These calculated values have been blurred a little, so none is exact.

For the ε(+/0) − Ev for C on Al's site next to Zn on Al's site in α-Al2O3 (R-3c), the approximate r2SCAN value is 0.19 eV.
Approximate HSE06+SOC predicts the VBO (In₀.₆₂₅Ga₀.₃₇₅As₀.₅P₀.₅ relative to AlAs₀.₁₂₅P₀.₈₇₅) for the interface of In₀.₆₂₅Ga₀.₃₇₅As₀.₅P₀.₅ with AlAs₀.₁₂₅P₀.₈₇₅ on GaAs(001) to be about 0.57 eV.
For the Y_Al–Vac_Al complex in sapphire (Al₂O₃) (remark: the host may rearrange around Y_Al–v_Al(+3); Y_Al–v_Al can rearrange into a lower defect; v_Al(+2) can rearrange into a lower defect; the host may rearrange around v_Al(+2); v_Al can rearrange into a lower defect), we find the approximate PBE0 pair binding energy (energy cost of separating the pair) for Y_Al⁺ + Vac_Al²⁺ ⇌ (Y_Al–Vac_Al)³⁺ to be about 0.26 eV.
The approximate r²SCAN+rVV10 with HSE06 band edges data give the CBO (MoTeSe relative to MoSSe) for a MoTeSe/MoSSe van der Waals heterostructure as about -0.2 eV.
The entry for interstitial sodium (Naᵢ) diffusion in HfZrO₄ (Pc, monoclinic, ordered ferroelectric, q = +1) records the approximate r2SCAN upper bound on the 3D migration barrier as 3.11 eV.
The approximate PBE0 prediction for the ε(+/-) − Ev of the Vac_O–Vac_Sn complex in tetragonal rutile SnO₂ (remark: the host may rearrange around v_O–v_Sn(+1); v_O–v_Sn can rearrange into a lower defect) is about 1.95 eV.
The approximate HSE06 value of the pair binding energy (energy cost of separating the pair) for Fermi level at the host's own trapped hole's level for the Si_In–Si_In complex in cubic In₂O₃ is about 0.8 eV.
In the approximate HSE06+SOC description of the interface of Al₀.₃₇₅Ga₀.₆₂₅P₀.₅Sb₀.₅ with Al₀.₇₅Ga₀.₂₅As₀.₃₇₅Sb₀.₆₂₅ on InP(001), the VBO (Al₀.₃₇₅Ga₀.₆₂₅P₀.₅Sb₀.₅ relative to Al₀.₇₅Ga₀.₂₅As₀.₃₇₅Sb₀.₆₂₅) is about 0.03 eV.
Density functional theory with approximate r2SCAN puts the E(impurity in Ge) − E(impurity in Si) for the Ge/Si(110) heterostructure with an interfacial Ge or Si atom replaced by Zn (1.59×10¹⁴ per cm²) at -1.05 eV.
Density functional theory with approximate HSE06+SOC puts the VBO (Al₀.₁₈₇₅Ga₀.₈₁₂₅Sb relative to InAs₀.₈₁₂₅Sb₀.₁₈₇₅) for the interface of Al₀.₁₈₇₅Ga₀.₈₁₂₅Sb with InAs₀.₈₁₂₅Sb₀.₁₈₇₅ on GaSb(001) at 0.3 eV.
Approximate r²SCAN (Ansatz, on a learned potential's structure, mesh ang: 32) | Cu Σ11(113) GB + S_Cu (loose site, 2× cell) | E_seg per defect | -0.52 eV
The change in the band-edge discontinuities (germanium minus Si₀.₂₅Ge₀.₇₅) for Ge on (001)-oriented Si₀.₂₅Ge₀.₇₅ with Sn occupying Ge or Si lattice sites at the interface (0.79×10¹⁴ per cm²) (remark: the alloy is an ordered stand-in), according to approximate r2SCAN, is about 0.02 eV.
